crystal & theory & remark & Ec − EF at the interface [eV] \\
\hline
YIr2 on top of AlGaN2(10-10) & ML-r2SCAN with HSE06 band edges & this method failed a lab check & 2.44 \\
YNi3 on InP(001) & ML-r2SCAN with HSE06 band edges & this method failed a lab check & 0.05 \\
ZrB12 on Si(110), with segregated Ba & ML-r2SCAN with HSE06 band edges & this method failed a lab check & 0.33 \\
Zr2Pd on top of GaP(110) & ML-r2SCAN with HSE06 band edges & this method failed a lab check & 1.08 \\
Cu2As on top of InGaAs2(001) & ML-r2SCAN with HSE06 band edges & this method failed a lab check & 0.02 \\
Nb3Se4 on GaN(000-1) & ML-r2SCAN with HSE06 band edges & this method failed a lab check & 1.31 \\
LaZn on top of Ga2AsP(110) & ML-r2SCAN with HSE06 band edges & this method failed a lab check & 0.98 \\
EuSi2 on top of Si(100), with N segregation & ML-r2SCAN with HSE06 band edges & this method failed a lab check & 0.53 \\
PtGe2 on top of Si(100), with W segregation & ML-r2SCAN with HSE06 band edges & this method failed a lab check & 0.65 \\
CuTe on c-BN(110) & ML-r2SCAN with HSE06 band edges & this method failed a lab check & 2.74 \\
Pd3B on AlSb(001) & ML-r2SCAN with HSE06 band edges & this method failed a lab check & 1.00 \\
ScRe2 on top of 4H-SiC(000-1) & ML-r2SCAN with HSE06 band edges & this method failed a lab check & 1.07 \\